# Values estimated by a neural network for known or invented materials (not calculations)

Fr2NaMoF6 in No. 225; ML-HSE06; predicted band gap: 4.41 eV
NaCu2GeO5 in No. 146; ML-r2SCAN; hole mass: 7.8 m_e
Cr2VAsO6(100) surface in No. 2; ML-r2SCAN; ionization potential: 4.78 eV
Ti5Rh4Zn in No. 123; ML-r2SCAN; shear modulus: 57 GPa
SrF2(111) [Fm-3m]/SiSe2(100) [Ibam]; ML-r2SCAN+rVV10 with HSE06 band edges; valence offset (film less substrate): -3.11 eV
LiLaTeO5 in C2/c; ML-r2SCAN; hole mass: 3.6 m_e
La12InSi6 in No. 204; ML-r2SCAN; formation energy: -0.59 eV per atom
amorphous Ca37Si34Sn29 oxide; ML-r2SCAN+rVV10 (remark: a learned potential made the glass); formation energy: -2.71 eV/atom
RbLi3TiTeO3(100) surface in No. 62; ML-r2SCAN+rVV10; ionization potential: 4.03 eV
YTh3N5 in No. 63; ML-HSE06; electronic permittivity: 7.78
FTe2(110) surface in No. 129; ML-RPBE; adsorption energy of CH3 by RPBE: 1.15 eV
Zr4AsP2(201) surface in No. 63; ML-RPBE; adsorption energy of H by RPBE: -1.15 eV
TaAu(102) surface in No. 123; ML-BEEF-vdW, on RPBE's structures; adsorption energy of H by BEEF-vdW: -0.65 eV
AsZrTe3 in No. 148, V_Te^0 defect, tellurium-rich environment; ML-r2SCAN+D4; formation energy: 1.61 eV
Cu2BeSnO4 in No. 1; ML-r2SCAN+rVV10; mean electron effective mass: 0.48 electron masses
Mn3TiO8 in No. 166; ML-r2SCAN (remark: without LO-TO splitting); highest zone-center phonon frequency: 694 cm⁻¹
HfNiRhPt in Pmmm; ML-HSE06; predicted band gap: 0.00 eV
YLaMg in I4/mmm, (001) surface; ML-r2SCAN; work function: 2.79 eV
non-crystalline Te0.85Sn0.09Ge0.06; ML-r2SCAN+rVV10 (remark: a learned potential made the glass); Young's modulus: 21.0 GPa
Cs4ZnSeS2 in No. 14; ML-HSE06; predicted band gap: 3.03 eV
C18H18N2S2 in P63/mmc, (10-12) surface; ML-r2SCAN+rVV10; ionization potential: 4.91 eV
SrMgIn4O8 in R3m; ML-r2SCAN; hole mass: 4.9 m_e
Na2HfPb2Se3S6 in No. 12; ML-G0W0 with spin-orbit coupling; predicted band gap: 1.64 eV
SrMgAgMo2N2F8 in P-1; ML-HSE06; predicted band gap: 1.52 eV